# ML estimates for known or invented materials (not calculations)

Ta₄Ti₁₁Bi₃Sb₃Pd₁₈ (P4/nmm, tetragonal) by ML-r2SCAN → plasma frequency 3.03 eV
CoSi₂(111)/CoAl(110) interface by ML-r2SCAN+rVV10 (remark: this method failed a lab check) → work of separation 3.59 J/m²
InGeSe (R3̄m, rhombohedral), interstitial H atom, defect formation energy minimized over growth conditions by ML-r2SCAN+rVV10 with HSE06 band edges (remark: further charges may be stable) → formation energy with Fermi level in mid gap 1.57 eV
monolayer BiOI on HfTe2 by ML-r2SCAN+rVV10 → unrelaxed work of separation 0.21 J/m²
tripotassium phosphate (K₃PO₄) (Pnma, orthorhombic), Cl incorporated on the O sublattice by ML-DD-RSH-CAM (remark: further charges may be stable) → transition level above valence band (+1/0) 6.15 eV
1L-SnS in contact with 1T-TaSe₂ by ML-r2SCAN+rVV10 with HSE06 band edges (remark: this method failed a lab check) → electron barrier 1.73 eV
Am₂Br₃Cl (P1̄, triclinic) by ML-r2SCAN+U+rVV10 → shear modulus 11.1 GPa
crystalline NbRu on amorphous HfO2 by ML-r2SCAN (remark: a learned potential made the glass; this method failed a lab check) → effective work function 4.07 eV